| formula | symmetry | case | theory | remark | result |
|---|---|---|---|---|---|
| columbite CaNb$_{2}$O$_{6}$ (110) with a γ′-Cu$_{3}$Al (100) overlayer | - | - | ML-r²SCAN+rVV10 | this method failed a lab check | work of separation per unit area 0.95 J m⁻² |
| amorphous B$_{2}$O$_{3}$-doped SiO$_{2}$ (5.3 mol% B$_{2}$O$_{3}$) | - | - | ML-r²SCAN+rVV10 | a learned potential made the glass | formation energy per atom (E$_{form}$) -2.93 eV atom⁻¹ |
| LiRh3Si | Cmcm | - | ML-r2SCAN | - | bulk modulus K 200 GPa |
| Ba$_{2}$Nb$_{6}$O$_{15}$(TeO$_{3}$)$_{2}$ | C2/m, monoclinic | - | ML-r2SCAN | - | static dielectric constant 40.8 |
| C18H12CoN2S2 | Pna21 | (010) surface, from the bulk band edges | ML-HSE06 | - | ionization energy 5.67 eV |
| Zr$_{2}$Co$_{5}$B$_{4}$ | Fmmm, orthorhombic | (113) surface | ML-RPBE | - | CO adsorption energy (RPBE) -2.04 eV |
| BaSr$_{2}$La$_{17}$Si$_{6}$Ir$_{10}$ | Pm, monoclinic | - | ML-r2SCAN | - | plasma frequency 1.54 eV |
| Mo (110)/1L Sb$_{2}$Te$_{3}$ junction | - | - | ML-r²SCAN+rVV10 with HSE06 band edges | this method failed a lab check | n-type Schottky barrier height -0.27 eV |